Estimates, from a fitted model

# ML-estimated fundamental band gap [electron volts]; ML-estimated room-temperature thermal conductivity [W/(m K)]; ML-estimated Young's modulus [GPa]
Cs$_3$TaTe$_4$ 2.1, 0.64, 12.8
K3Ta1.8Nb0.2Se11As 1.5, 0.67, 25.0
YbClF 2.9, 1.73, 82
Rb$_{0.9}$Tl$_{0.1}$I$_3$Au 1.0, 0.424, 15.6
Ba$_5$NbGaI$_2$O$_{14}$ 3.5, 0.88, 85
In$_{1.24}$Al$_{0.76}$Te$_3$ 1.3, 0.80, 34.0
Na0.3K1.7EuTa5O15 3.3, 2.51, 192
Rb2Mo1.4Te0.6Se2O11 3.3, 1.12, 51
Bi$_{1.84}$Ta$_{0.16}$Zr$_2$O$_7$ (Fm$\bar{3}$m, no. 225) 3.2, 1.39, 151
Sr$_3$Sc$_2$(PO$_4$)$_4$ 5.9, 2.29, 114
AgInSe$_4$Si 2.2, 0.75, 44.7
Y(InTe$_2$)$_3$ 0.9, 0.67, 36.9
C0.1N0.9 5.3, 2.84, 12.1
Ba$_3$CdNb$_2$O$_9$ 3.7, 1.95, 169
Tl$_2$Zn$_3$S$_{3.6}$Se$_{0.4}$ 2.3, 0.90, 50
GdGa$_3$(AlO$_3$)$_4$ 6.3, 4.67, 273
Cd$_{0.5}$In$_{2.25}$Na$_{0.2}$Ag$_{0.05}$Te$_4$ 1.0, 0.93, 31.8
PSbSe 1.2, 1.89, 42.0
Ca$_4$As$_2$S 1.8, 1.85, 79
CsTb2Cu3SeS4 2.0, 0.85, 76
AgCuSnS3 1.2, 0.75, 52
PtS$_{0.28}$Se$_{1.72}$ 0.9, 4.31, 75
Sr$_3$FeS$_4$Cl 1.6, 1.32, 60
Cs$_6$BaSr$_4$O$_8$ 3.4, 0.75, 42.2